Estimated by a model fitted to DFT

| crystal | symmetry | system | theory | remark | result |
|---|---|---|---|---|---|
| bulk 2H-MoS2 | - | nearest-neighbour pair of the C_S substitutional defect and an extra Fe atom between lattice sites | estimated HSE06 | - | charge-conserving binding energy for C_S(0) + Fe_i(+1) → C_S–Fe_i(+1) 1.54 eV |
| α-Al2O3 | - | complex of Ga at an Al site and substitutional Sr on the Al sublattice | ML-predicted HSE06 | - | binding energy of the pair in charge state -1 0.06 eV |
| In0.5Ga0.5As, with In and Ga in alternate (001) planes (the real alloy is mostly random) | - | Mg occupying one Ga site and Fe at a site normally held by In on neighbouring sites | ML-predicted HSE06 | shallow levels aren't counted | 0/-1 level, VBM-referenced 0.15 eV |
| TiO2 | P42/mnm | interstitial copper diffusion, rutile, charge +3 | surrogate HSE06 | - | rate-limiting migration barrier 0.5 eV |
| monoclinic HfO2 | P21/c | V_O-Li_i pair | estimated HSE06 | - | stabilization energy of the pair in v_O(-1) + Li_i(0) → v_O–Li_i(-1) 1.51 eV |
| rutile SnO2 | P42/mnm | complex of a sodium atom occupying a tin site and a Si_Sn substitution | ML-estimated HSE06 | shallow levels aren't counted | position of the +1/0 level above the VBM 0.53 eV |
| InGaZnO4 | P2/m | boron migration by the interstitial mechanism, ordered crystalline, charge +1 | surrogate r2SCAN | - | migration barrier 1.28 eV |
| ZnO | P63mc | Re migration by the vacancy mechanism, wurtzite, on Zn's site, paired with a vacancy of Zn, charge 0 | ML-predicted r2SCAN | - | long-range migration barrier 1.75 eV |
| 4H-SiC | P63mc | Cl interstitial next to a N_i interstitial | ML-predicted HSE06 | - | stabilization energy of the pair in Cl_i(+1) + N_i(-1) → Cl_i–N_i(0) 2.22 eV |
| HfZrO4 | Pc | Lu_Zr-Y_Zr complex, an ordered alloy | estimated HSE06 | - | binding energy (positive if they attract) (Lu_Zr(+1) + Y_Zr(0) → Lu_Zr–Y_Zr(+1)) 0.82 eV |
| argutite (GeO2) | - | Al occupying one Ge site with a single Ni interstitial as its nearest neighbour | ML-predicted HSE06 | shallow levels aren't counted | ε(0/-1) above the valence band maximum 3.5 eV |
| cubic Sc2O3 | Ia-3 | 1NN complex of Mg on the Sc sublattice with a vacant Sc site | ML-predicted HSE06 | - | binding energy evaluated at the conduction band's bottom -0.64 eV |
| tetragonal SrTiO3 | I4/mcm | complex of a single Ga atom replacing Ti and substitutional F on the O site at nearest-neighbour separation | ML-predicted HSE06 | shallow levels aren't counted | (+1/0) level measured from the valence band maximum 0.38 eV |
| zinc-blende SiGe | - | P_Ge substitution beside substitutional indium on the silicon sublattice, an ordered alloy | ML-predicted HSE06 | - | pair binding energy for a Fermi level at mid-gap 0.78 eV |
| cuprite (Cu2O) | - | B_Cu substitution next to Hf replacing a Cu atom | surrogate HSE06 | - | binding energy evaluated at mid-gap 0.16 eV |
| wurtzite GaN | P63mc | interstitial Ga atom paired with I occupying one N site at nearest-neighbour distance | ML-HSE06 | - | complex binding energy, I_N(0) + Ga_i(+1) → I_N–Ga_i(+1) 0.52 eV |
| zinc-blende CdTe | - | interstitially diffusing C [0] | surrogate HSE06 | - | rate-limiting migration barrier 0.84 eV |
| bixbyite Y2O3 | - | Al in place of one Y atom paired with a Li atom at an interstitial site | ML-predicted HSE06 | shallow levels aren't counted | depth of the 0/-1 level below the CBM 0.27 eV |
| La2O3 | P-3m1 | Bi migration by the interstitial mechanism, hexagonal, charge +3 | ML-r2SCAN | - | activation energy for migration 1.33 eV |
| Ga2O3 | - | vacancy-mediated Sr_Ga (V_Ga partner) carrying total charge -4, β-phase | surrogate r2SCAN | - | diffusion barrier 2.4 eV |
| zinc-blende ZnSe | - | Mg on Zn's site next to interstitial Cu | ML-estimated HSE06 | shallow levels aren't counted | ε(+1/-1) referenced to the valence band edge 2.32 eV |
| ZrN | - | Ag(Zr) diffusing via V(Zr), rock-salt | ML-predicted r2SCAN | - | migration barrier 3.38 eV |
| zinc-blende ZnTe | - | Mn_Zn substitutional defect directly beside Al occupying one Zn site | ML-predicted HSE06 | shallow levels aren't counted | ε(+1/0) measured down from the conduction band edge 1.15 eV |
| diamond (C) | - | nearest-neighbor pair of a Fe_i interstitial and substitutional Ni on the C sublattice | ML-estimated HSE06 | - | binding energy of the neutral pair 4.68 eV |